* (001) TiCo2Al3 surface [P4/mmm, no. 123]: ML-r2SCAN work function 3.75 eV